Values estimated by a neural network:

We ran ML-DFT-r2SCAN on a (10-17)-oriented surface of SbMg6N4 in P63/mmc and found that its work function is 3.5 eV.
We ran ML-DFT-r2SCAN on a (105)-oriented surface of Nb2Ta3 in I4/mmm and found that its work function is 4.7 eV.